Estimated by a model fitted to DFT

The Cr_i-Ga_O associate in A-type La2O3 was studied in ML-HSE06 hybrid DFT, where its pairing energy for Ga_O⁰ + Cr_i¹⁺ → (Ga_O-Cr_i)¹⁺ (positive if bound) equals 1.36 eV.
The Na_i-Ti_Ga associate in beta-Ga2O3 (C2/m, #12) was studied in ML-predicted HSE06 hybrid DFT (remark: shallow levels aren't counted), where its trap level Et − Ev (2+/1+) equals 3.13 eV.
Within surrogate HSE06 hybrid DFT, Cd on Hf's site next to interstitial O in monoclinic HfO2 (P21/c) (remark: shallow levels aren't counted) is found to have a trap level Et − Ev (1-/2-) of 1.66 eV.
The S_O-La_Sn associate in rutile SnO2 was studied in ML-estimated HSE06 hybrid DFT, where its pairing energy for Fermi level in the middle of the gap (positive if bound) equals 1.04 eV.
The N_i-Ni_Zr associate in monoclinic ZrO2 was studied in ML-predicted HSE06 hybrid DFT, where its pairing energy for Ni_Zr²⁻ + N_i²⁻ → (Ni_Zr-N_i)⁴⁻ (positive if bound) equals -0.36 eV.
Migration of the Cr interstitial in rock-salt MgO (neutral) was studied in estimated HSE06 hybrid DFT, where its migration barrier equals 0.54 eV.
Within ML-predicted HSE06 hybrid DFT, the Fe_i-Se_O associate in alpha-quartz SiO2 (P3221, #154) is found to have a pairing energy for Se_O⁰ + Fe_i¹⁻ → (Se_O-Fe_i)¹⁻ (positive if bound) of 0.75 eV.
Within estimated HSE06 hybrid DFT, the Ga_i-Y_Ga associate in alpha-GaN is found to have a pairing energy for Y_Ga⁰ + Ga_i¹⁺ → (Y_Ga-Ga_i)¹⁺ (positive if bound) of 0.36 eV.
Within ML-predicted HSE06 hybrid DFT, the Ni_i-O_Ge associate in zinc-blende Si0.5Ge0.5 (F-43m, #216) (ordered alloy phase) is found to have a pairing energy for O_Ge¹⁺ + Ni_i⁰ → (O_Ge-Ni_i)¹⁺ (positive if bound) of 0.75 eV.
The In_B-Ga_N associate in cubic BN was studied in ML-estimated HSE06 hybrid DFT, where its pairing energy for Ga_N²⁻ + In_B⁰ → (Ga_N-In_B)²⁻ (positive if bound) equals 0.37 eV.
Within estimated HSE06 hybrid DFT, the O_i-La_Zr associate in ordered Hf0.5Zr0.5O2 (Pc, #7) (ordered alloy phase) (remark: shallow levels aren't counted) is found to have a trap level Et − Ev (1+/1-) of 1.19 eV.
Within estimated r2SCAN meta-GGA, Br migration by the interstitial mechanism in Al2O3 (R-3c) (corundum, charge +3) is found to have a migration barrier of 2.65 eV.